La2Sn5 on β-Ga2O3(001)
functional: ML-r2SCAN meta-GGA
γ_int: -1.11 J/m^2

Zr2MoO6 (P-1, No. 2)
functional: ML-r2SCAN+U
heat of formation: -3.15 eV/atom

Bi(0001) on GaN(10−10) (wurtzite structure)
functional: ML-r2SCAN+rVV10 with HSE06 band edges
Schottky barrier height for electrons: 1.37 eV

CaIn2SnN4 (I-42m), (102) surface
functional: ML-r2SCAN meta-GGA
surface formation energy: 1.39 J/m^2

α-BiNbO4
functional: ML-r2SCAN meta-GGA
direction-averaged coefficient of linear thermal expansion (CLTE) at room temperature: 5.5 ppm/°C

MgF2(100) (P4_2/mnm) covered by Cu2SiSe3(010) (Cc), coincidence cell 2
functional: ML-r2SCAN+rVV10 with HSE06 band edges
valence band lineup (Cu2SiSe3 measured from MgF2): 6.44 eV

Ca5PN5 (Pbcm, No. 57)
functional: ML-r2SCAN meta-GGA
bulk modulus B: 102 GPa

Ni2CrRuO6 (R-3, No. 148), Ni_Ru–Ru_Ni double antisite, charge: 0
functional: ML-r2SCAN+U
energy required to interchange two atoms on nearby lattice sites: 1.01 eV

KCaWReO8 (P-1), (01-2) surface, from the bulk band edges
functional: ML-r2SCAN meta-GGA
ionization potential (IP): 7.66 eV

PtSi3As2 (P1, No. 1), platinum vacancy
functional: ML-HSE06 hybrid DFT
remark: further charges may be stable
transition level ε(+1/0) measured from the VBM: 0.19 eV

LaZr4Al6N7 (Cmcm, No. 63), neutral nitrogen vacancy, N-rich
functional: ML-r2SCAN meta-GGA
defect formation energy: 3.42 eV

BeTa on amorphous HfO2 with 2 O/nm² between them
functional: ML-r2SCAN meta-GGA
remark: a learned potential made the glass
unrelaxed work of adhesion: 3.45 J/m^2

orthorhombic Cr2B
functional: ML-r2SCAN meta-GGA
bulk modulus B: 250 GPa

P-6m2 MoP(10-10) on P4132 Nb3Al2C(100)
functional: ML-r2SCAN+rVV10
remark: this method failed a lab check
work of separation: 3.59 J/m^2

(001) Si2Se3S surface (P2_1, No. 4)
functional: ML-r2SCAN+rVV10
ionization potential (IP): 6.17 eV

In2SiSeS2 (P-1, No. 2), temperature: 300
functional: ML-r2SCAN+rVV10
isotope-pure κ_ph at room temperature, averaged over directions (BTE, r2SCAN): 0.49 W m-1 K-1

(010) Li11TiP5 surface (Cm, No. 8)
functional: ML-r2SCAN meta-GGA
surface formation energy: 0.73 J/m^2

Si–La–Ti–O–N glass (19.1 at.% Si, 14 at.% La, 3.7 at.% Ti, 57 at.% O and 6.3 at.% N)
functional: ML-r2SCAN meta-GGA
remark: a learned potential made the glass
ΔE_form: -3.08 eV/atom

Mo7Re4RuHf2 (P4/mmm, No. 123)
functional: ML-r2SCAN meta-GGA
heat of formation: -0.14 eV/atom

BaRhF6 (R-3, No. 148)
functional: ML-HSE06 hybrid DFT
estimated bandgap energy: 2.27 eV

Ba3Ca4Mg5In3 (Cmcm, No. 63)
functional: ML-r2SCAN meta-GGA
shear modulus G: 14.9 GPa

Si–Al–Ti–O–N glass (29.8 at.% Si, 4.2 at.% Al, 1.1 at.% Ti, 59.1 at.% O and 5.8 at.% N)
functional: ML-r2SCAN meta-GGA
remark: a learned potential made the glass
ΔE_form: -2.73 eV/atom

MgBe8Cd7Ge16P32 (P-1, No. 2), temperature: 300
functional: ML-r2SCAN meta-GGA
isotope-pure κ_ph at room temperature, averaged over directions (BTE, r2SCAN): 14.2 W m-1 K-1

Ca3Zn3Mo2O12 (Ia-3d, No. 230), Ca_Zn–Zn_Ca double antisite, charge: 0
functional: ML-r2SCAN meta-GGA
energy required to interchange two atoms on nearby lattice sites: 2.09 eV

(013) alpha-Dy2S3 surface
functional: ML-r2SCAN+rVV10
surface formation energy: 0.94 J/m^2

Ta6W5Pb2 (Pbcm, No. 57)
functional: ML-r2SCAN meta-GGA
ω_p: 2.83 eV

Y5Zr3Ti5C2 (I-42m, No. 121), neutral titanium vacancy, Ti-rich
functional: ML-r2SCAN meta-GGA
defect formation energy: 1.83 eV

(110) GeAs2O7 surface (P1, No. 1)
functional: ML-r2SCAN meta-GGA
ionization potential (IP): 8.88 eV

Zn4Cd3Hg2Te3Se6 (Cc), at 300 K
functional: ML-r2SCAN+rVV10
k_L (no isotope scattering): 1.09 W m-1 K-1

AlGaN2(000-1) with a MgLa overlayer
functional: ML-r2SCAN with HSE06 band edges
remark: this method failed a lab check
Schottky barrier height for electrons: 1.72 eV

C12H10Cl2HgF2O4 (P-1, No. 2)
functional: ML-r2SCAN+rVV10
bulk modulus B: 14.0 GPa

InAlP2(110) with a WGe2 overlayer
functional: ML-r2SCAN meta-GGA
γ_int: 1.24 J/m^2